Estimated by a model fitted to DFT

1. cubic NbC(100) with a tetragonal Ti2N(110) overlayer: surrogate r2SCAN+rVV10 work of separation (WoS) 3.39 J m-2
2. Pm-3m LaZn(110) on P63/mmc Dy(10-11): surrogate r2SCAN+rVV10 work of separation (WoS) 1.95 J m-2
3. cubic RhSi(100) with a cubic Cu15Si4(100) overlayer: surrogate r2SCAN+rVV10 work of separation (WoS) 2.85 J m-2
4. cubic ThGe(100) with a rhombohedral SrSn2As2(0001) overlayer: surrogate r2SCAN+rVV10 work of separation (WoS) 0.81 J m-2
5. rhombohedral GeSb2Te4(0001) with a cubic Si(111) overlayer: surrogate r2SCAN+rVV10 work of separation (WoS) 1 J m-2
6. orthorhombic FeSe2(010) with a rhombohedral ZnSnF6(01-12) overlayer: surrogate r2SCAN+rVV10 work of separation (WoS) 0.56 J m-2
7. tetragonal Cu2CdGeTe4(110) with a rhombohedral GeTe(11-20) overlayer: surrogate r2SCAN+rVV10 work of separation (WoS) 0.67 J m-2
8. cubic KMgH3(110) with a SiO2(100) [P41212] overlayer: surrogate r2SCAN+rVV10 work of separation (WoS) 2.31 J m-2
9. Fe(110) on Si-ended Ti3SiC2(0001) (312 MAX structure): surrogate r2SCAN+rVV10 (remark: this method has passed no lab check, and failed one on pairs that react) interfacial cleavage energy 4.47 J m-2
10. rhombohedral KDyS2(10-14) with a cubic NiAl(110) overlayer: surrogate r2SCAN+rVV10 (remark: this method failed a lab check: work of separation) work of separation (WoS) 0.94 J m-2
11. rhombohedral Pt2Te3(0001) with a cubic V3Sb(111) overlayer: surrogate r2SCAN+rVV10 work of separation (WoS) 2.32 J m-2
12. tetragonal ZnSiAs2(100) with a tetragonal Cr5B3(001) overlayer: surrogate r2SCAN+rVV10 (remark: this method failed a lab check: work of separation) work of separation (WoS) 3.15 J m-2
13. tetragonal AgInS2(101) with a rhombohedral RbSmS2(0001) overlayer: surrogate r2SCAN+rVV10 work of separation (WoS) 0.33 J m-2
14. Pm-3m Ti3AlC(110) on P42/mnm TaO2(110): surrogate r2SCAN+rVV10 work of separation (WoS) 3.65 J m-2
15. cubic TbMg(100) with a rhombohedral PdCoO2(01-12) overlayer: surrogate r2SCAN+rVV10 work of separation (WoS) 3.97 J m-2
16. Fm-3m La(111) on Pm-3m CoAl(110): surrogate r2SCAN+rVV10 work of separation (WoS) 2.91 J m-2
17. Pt3Sn(111) on ZrC(110) (rock salt structure): surrogate r2SCAN+rVV10 (remark: this method has passed no lab check, and failed one on pairs that react) interfacial cleavage energy 3.88 J m-2
18. hexagonal Pm(0001) with an orthorhombic WTe2(001) overlayer: surrogate r2SCAN+rVV10 work of separation (WoS) 1.88 J m-2
19. tetragonal NbAs(001) with a cubic Au(110) overlayer: surrogate r2SCAN+rVV10 work of separation (WoS) 3.41 J m-2
20. Fm-3m Yb(100) on I4/m Hf5Te4(110): surrogate r2SCAN+rVV10 work of separation (WoS) 1.32 J m-2
21. tetragonal MgGeP2(100) with a cubic CoCr2O4(111) overlayer: surrogate r2SCAN+rVV10 work of separation (WoS) 1.7 J m-2
22. orthorhombic Ba2ZnAs2(110) with a trigonal Nd2O2S(0001) overlayer: surrogate r2SCAN+rVV10 work of separation (WoS) 0.44 J m-2
23. Pbam Y4C5(010) on F-43m BeSe(110): surrogate r2SCAN+rVV10 (remark: this method failed a lab check: work of separation) work of separation (WoS) 1.63 J m-2
24. hexagonal AlTi4N3(0001) with a hexagonal Ru(10-10) overlayer: surrogate r2SCAN+rVV10 work of separation (WoS) 6.18 J m-2
25. rhombohedral RbLuS2(10-14) with a cubic Cu(110) overlayer: surrogate r2SCAN+rVV10 (remark: this method failed a lab check: work of separation) work of separation (WoS) 0.91 J m-2
26. cubic Li3Sb(100) with a cubic Li2AgSb(100) overlayer: surrogate r2SCAN+rVV10 work of separation (WoS) 1.73 J m-2
27. tetragonal In(110) with a tetragonal Ti2N(110) overlayer: surrogate r2SCAN+rVV10 work of separation (WoS) 3.12 J m-2
28. I4/mcm Ta2Si(101) on Ibam Ti6Ge5(011): surrogate r2SCAN+rVV10 work of separation (WoS) 3.88 J m-2
29. P4/mmm FePt(101) on R-3m NaInSe2(11-20): surrogate r2SCAN+rVV10 (remark: this method failed a lab check: work of separation) work of separation (WoS) 1.41 J m-2
30. tetragonal CuAu(110) with a W(110) [Im-3m] overlayer: surrogate r2SCAN+rVV10 work of separation (WoS) 4.28 J m-2
31. Pm-3n V3Si(100) on Fd-3m MgCu2(110): surrogate r2SCAN+rVV10 work of separation (WoS) 3.27 J m-2
32. P63/mmc Tb(10-10) on P63/mmc ScAl3C3(0001): surrogate r2SCAN+rVV10 (remark: this method failed a lab check: work of separation) work of separation (WoS) 2.58 J m-2